Machine-learning estimates, not calculations

estimated DFT-HSE06 gives a nearest-neighbor Zn(i)–Ba(In) pair in monoclinic IGZO in P2/m, no. 10 (an ordered alloy) (remark: shallow levels aren't counted) a (+2/+1) level relative to the valence band maximum of 0.52 eV.

surrogate DFT-HSE06 predicts that Li on Ga's site next to Mo on Ga's site in beta-Ga2O3 in C2/m (remark: shallow levels aren't counted) has a (+2/+1) level relative to the valence band maximum of 0.79 eV.

surrogate DFT-HSE06 predicts that a nearest-neighbor Co(i)–Ti(Al) pair in aluminum nitride (remark: shallow levels aren't counted) has a (+1/0) level relative to the valence band maximum of 3.93 eV.

surrogate DFT-HSE06 gives a nearest-neighbor V(S)–Sr(Mo) pair in 2H-molybdenum disulphide in P63/mmc, no. 194 (remark: shallow levels aren't counted) a (-1/-2) level relative to the valence band maximum of 0.96 eV.

ML-DFT-HSE06 gives a nearest-neighbor Na(i)–Na(Si) pair in alpha-quartz silicon dioxide (remark: shallow levels aren't counted) a (-1/-2) level relative to the valence band maximum of 3.78 eV.

estimated DFT-HSE06 predicts that N on O's site next to interstitial Fe in ZrSiO4 in I41/amd (remark: shallow levels aren't counted) has a (+2/+1) level relative to the valence band maximum of 2.28 eV.

ML-predicted DFT-HSE06 predicts that a nearest-neighbor Si(O)–Re(Zr) pair in m-zirconium dioxide (remark: shallow levels aren't counted) has a (+1/0) level relative to the valence band maximum of 3.08 eV.

ML-predicted DFT-HSE06 gives a nearest-neighbor Te(Si)–O(Si) pair in silicon (remark: shallow levels aren't counted) a (+1/0) level relative to the valence band maximum of 0.83 eV.

surrogate DFT-HSE06 gives a nearest-neighbor Cl(i)–C(i) pair in alpha-aluminum oxide in R-3c, no. 167 (remark: shallow levels aren't counted) a (0/-1) level relative to the valence band maximum of 4.73 eV.

ML-predicted DFT-HSE06 gives a nearest-neighbor Fe(i)–P(C) pair in 4H-silicon carbide (remark: shallow levels aren't counted) a (+2/+1) level relative to the valence band maximum of 1.48 eV.

estimated DFT-HSE06 predicts that a nearest-neighbor Sr(Ga)–Si(Sb) pair in gallium antimonide (remark: shallow levels aren't counted) has a (-1/-2) level relative to the valence band maximum of 0.27 eV.

ML-predicted DFT-HSE06 predicts that a nearest-neighbor K(In)–Hf(In) pair in cubic indium(III) oxide (remark: shallow levels aren't counted) has a (+1/0) level relative to the valence band maximum of 0.59 eV.